Estimated by a model fitted to DFT

crystal; method; remark; work of separation [J/m²]
film of antiperovskite Ti₃AlN(110) on orthorhombic Cu₂GeTe₃(010); estimated r²SCAN+rVV10; -; 3.12
film of rutile RuO₂(110) on orthorhombic Rh₂S₃(100); estimated r²SCAN+rVV10; this method failed a lab check: work of separation; 1.46
film of orthorhombic Zr₂Se(100) on cubic CoSi₂(110); estimated r²SCAN+rVV10; -; 2.19
I-42m Cu2CdSnS4(103) on Fm-3m Cs2SnCl6(100); estimated r²SCAN+rVV10; -; 0.19
film of tetragonal InBi(001) on tetragonal Fe₂B(001); estimated r²SCAN+rVV10; -; 1.44
film of hexagonal VB₂(101̄2) on tetragonal AgGaSe₂(101); estimated r²SCAN+rVV10; this method failed a lab check: work of separation; 2.33
film of tetragonal VNi₃(001) on hexagonal TaS₂(0001); estimated r²SCAN+rVV10; -; 2.41
Pnma NiSi(001) on R-3m SrCeN2(10-14); estimated r²SCAN+rVV10; this method failed a lab check: work of separation; 1.95
film of tetragonal Co₂B(101) on tetragonal CuAu(001); estimated r²SCAN+rVV10; -; 3.96
film of tetragonal TiAl(110) on monoclinic ZrTe₃(001); estimated r²SCAN+rVV10; -; 1.61
film of C15 HfMo₂(110) on cubic NbO(110); estimated r²SCAN+rVV10; -; 3.75
C2/c Bi2Se3O10(100) on Cmc21 Bi2GeO5(100); estimated r²SCAN+rVV10; -; 0.67